Machine-learning estimates, not calculations

{"compound": "ZB GaAs", "system": "Ga–Nb complex (Ga(i)–Nb(Ga))", "method": "ML-estimated DFT-HSE06", "pairing energy for Nb(Ga)⁰ + Ga(i)⁺ ⇌ (Nb(Ga)-Ga(i))⁺ (positive = bound) [eV]": 0.75}
{"compound": "low quartz (SiO2)", "system": "vacancy–Zn complex (VO–ZnSi)", "method": "ML-predicted DFT-HSE06", "pairing energy for Zn(Si)⁻ + V(O)⁰ ⇌ (Zn(Si)-V(O))⁻ (positive = bound) [eV]": 3.25}